Estimated by a model fitted to DFT

Q: What does ML-estimated r²SCAN+rVV10 give for antiperovskite Ti3InN (100) on top of cubic InSb (100) (remark: this method failed a lab check: work of separation)?
A: The work per unit area to separate the interface into two free surfaces is 2.1 J/m^2.

Task: estimate the ML-estimated r²SCAN+rVV10 result for hexagonal TiB2 (0001) on top of orthorhombic Ti3B4 (001).
Answer: work per unit area to separate the interface into two free surfaces 4.7 J/m^2

Task: estimate the ML-estimated r²SCAN+rVV10 result for α-Pt2Si (100) on top of perovskite GdScO3 (001) (remark: this method failed a lab check: work of separation).
Answer: work per unit area to separate the interface into two free surfaces 1.9 J/m^2

Q: What does ML-estimated r²SCAN+rVV10 give for trigonal Pr2O2S (01-11) on top of rhombohedral Sr2NI (10-11)?
A: The work per unit area to separate the interface into two free surfaces is 0.6 J/m^2.